Task: estimate the ML-DFT (r2SCAN) result for Al₆Rh₄Y (P6̄m2).
Answer: bare plasma frequency ω_pl 4.21 eV